Rough figures, taken from calculations and perturbed at random

approximate HSE06 run on c-In2O3, F_i-F_i complex (remark: F_i–F_i(+1) can rearrange into a lower defect; F_i–F_i(0) can rearrange into a lower defect; F_i–F_i can rearrange into a lower defect) finished: ε(+1/0) above the valence band maximum = 0.25 eV
approximate HSE06 run on rutile GeO2 [P42/mnm], N at an O site beside Al at a Ge site finished: binding energy, neutral complex from neutral partners = -0.54 eV
approximate HSE06 run on monoclinic ZrO2, yttrium replacing a zirconium atom (remark: the host may rearrange around Y_Zr(+1)) finished: CBM-referenced depth of ε(+1/0) = 5.16 eV
approximate HSE06 run on GaP [F-43m], boron migration by the interstitial mechanism, zinc-blende, charge -1 finished: migration enthalpy (in all three dimensions) = 1.11 eV
approximate HSE06 run on beta-Ga2O3 [C2/m], complex of In on the Ga sublattice and one O atom in an interstitial position at nearest-neighbour separation (remark: the host may rearrange around In_Ga–O_i(+2)) finished: complex binding energy for total charge +2 = 0.57 eV
approximate r2SCAN run on Ge, Ti in interstitial configuration [+1], diamond-cubic, unpaired electrons: 3 finished: diffusion barrier (in all three dimensions) = 1.16 eV
approximate HSE06 run on monoclinic HfO2, lanthanum on the hafnium site paired with niobium at a hafnium site finished: complex binding energy for total charge -1 = -0.49 eV
approximate HSE06 run on wurtzite GaN, nearest-neighbour pair of an interstitial Li atom and one C atom in place of a host N atom finished: neutral complex dissociation energy = 2.95 eV
approximate r2SCAN run on SiC, Se on Si moving with a neighbouring V_Si carrying total charge 0, 3C, unpaired electrons: 2 (remark: In r2SCAN the search met a form with two or more host atoms on other elements' sites, 1.6 eV under the path's top) finished: migration barrier (in all three dimensions) = 5.63 eV
approximate r2SCAN run on β-Si3N4, O(N) diffusing via V(N), q = +2 (remark: At the highest saddle the closed shell isn't the lowest electronic state) finished: rate-limiting migration barrier (along [0 0 1]) = 4.86 eV
approximate HSE06 run on cubic CaF2, nearest-neighbour pair of a vacant Ca site and the Ca vacancy (remark: the host may rearrange around v_Ca–v_Ca(-2); v_Ca–v_Ca(-3) may not be converged) finished: energy of the -2/-3 transition above the valence band top = 3.78 eV
approximate HSE06 run on diamond, P occupying one C site as a nearest neighbour of one C atom in an interstitial position (remark: P_C–C_i(+1) is lower with its parts further apart; the host may rearrange around P_C–C_i(-1)) finished: ε(+1/-1) referenced to the valence band edge = 1.92 eV
approximate HSE06 run on α-Al2O3 [R-3c], nearest-neighbor pair of La on the Al site and C at an Al site finished: +1/0 thermodynamic level (from VBM) = 4.22 eV
approximate HSE06 run on α-quartz SiO2, As on Si's site next to interstitial F (remark: F_i can rearrange into a lower defect) finished: pair binding energy for a Fermi level at mid-gap = 1.68 eV
approximate r2SCAN run on BeO [P63mc], interstitial N with charge -1, wurtzite finished: migration barrier (in all three dimensions) = 1.43 eV
approximate HSE06 run on wurtzite AlN, Ti_Al substitutional defect and one O atom in place of a host N atom on neighbouring sites finished: binding energy of the complex formed via O_N(+1) + Ti_Al(+1) → O_N–Ti_Al(+2) = -0.67 eV
approximate r2SCAN run on La2O3 [P-3m1], S_i [-2], hexagonal (remark: In r2SCAN a form with the displaced host atom further from the guest, or the host further rearranged, lies up to 1.2 eV below the lowest compact form; The lowest form's or the saddle's largest moves, in the smaller cell and then in HSE06, add up to over 0.8 Å, so HSE06's value is less sure) finished: migration barrier (within the (0 0 1) plane) = 0.94 eV
approximate HSE06 run on zinc-blende ZnTe, complex of a chlorine atom occupying a tellurium site and a V_Te vacancy (remark: the host may rearrange around Cl_Te–v_Te(+1); v_Te can rearrange into a lower defect) finished: energy released by the reaction Cl_Te(+1) + v_Te(0) → Cl_Te–v_Te(+1) = 0.78 eV
approximate r2SCAN run on HfZrO4, interstitial Sb atoms, q = -1, ordered ferroelectric (remark: In r2SCAN a form with the displaced host atom further from the guest, or the host further rearranged, lies up to 0.4 eV below the lowest compact form) finished: migration barrier (along [0 0 1]) = 1.19 eV
approximate r2SCAN run on SiGe, ordered as zinc blende (the real alloy is random), Co_i [+1], unpaired electrons: 2 finished: energy barrier for diffusion (excluding formation) (in all three dimensions) = 0.72 eV
approximate HSE06 run on silicon, one Ge atom in place of a host Si atom paired with Cu at an interstitial site at nearest-neighbour distance finished: stabilization energy of the pair in Ge_Si(0) + Cu_i(+1) → Ge_Si–Cu_i(+1) = 0.15 eV
approximate HSE06 run on In0.5Ga0.5As, with In and Ga in alternate (001) planes (the real alloy is mostly random), Zn on Ga's site next to a vacancy of Ga (remark: Zn_Ga–v_Ga(-1) can rearrange into a lower defect; Zn_Ga–v_Ga(-2) is lower with its parts further apart; the host may rearrange around Zn_Ga–v_Ga(-2); Zn_Ga–v_Ga can rearrange into a lower defect) finished: ε(-1/-2) above the valence band maximum = -0.05 eV
approximate HSE06 run on zinc-blende InP [F-43m], Be_In substitution paired with a S_P substitution finished: binding energy (positive if they attract) (Be_In(-1) + S_P(+1) → Be_In–S_P(0)) = 0.3 eV
approximate HSE06 run on bulk hexagonal BN, Al_B-B_N pair finished: binding energy for all-neutral constituents = 0.49 eV